Estimates, from a fitted model

ML-estimated mean atomic volume [Å³]
AlNb2O7Rb [P4/mmm, #123]: 14.5
CsO3PTl: 21
Ta5Te8Tl: 27
AgErMg2: 22
B2HfO6Sr [R3c, #161]: 12.1
Pd5C2H6F2: 9.8
K2O6SeW: 16.1
CaO17Sc4Si5: 11.6
Fe4H6Mo3N8O8: 12.3
aluminium monoselenide (AlSe): 24
OSiV3: 11.8
ScC3O5Tl9H2: 19.3
Ag2VZr: 17.7
GaO7SrYZn3: 13.2
Mn0.98Fe0.01Sn0.97Sc0.04B1.92Co0.08O6: 10.1
KLiN2O6: 13.0
DyMo2NaO8: 13.6
Ce2Si6Ni21: 12.1
Ba5FeH2O2Rb2S6: 25
Yb2Co12P1.4As5.6: 13.2
AlC4O4NH8S2: 11.8
La7Pt3: 30
VH4C6NO2: 11.4
SiSbAg: 23